ML-r²SCAN predicts that the rubidium platinum hydride Rb2PtH4 (Pba2) (remark: without LO-TO splitting) has an ω_max(Γ) of 2129 1/cm.
ML-r2SCAN+rVV10 with HSE06 band edges predicts that a film of Ir(111) on BaO-terminated BaSnO3(001) has an electron Schottky barrier of 0.3 eV.
an ML model of a learned potential gives amorphous Si49Mg28Ti23 oxide a density ρ of 2.8 g/cc.
ML-r²SCAN gives a dilute Al solute in Zr (P63/mmc) a solution energy relative to the elemental solute of -0.8 eV.
ML-r²SCAN predicts that Te-doped Cu at 550 K has an intergranular segregation free energy of -0.9 eV.
ML-r²SCAN gives Ba2Sr2La6Nb2PdO19 (P222) an electron effective mass m* of 9 m_e.
ML-r2SCAN+rVV10 gives HfTeS2O2 (P-1) an E_f of -1.8 eV/atom.
ML-HSE06 predicts that the indium gallium aluminum phosphide In2GaAlP4 (P-1) has an estimated band gap of 2.2 eV.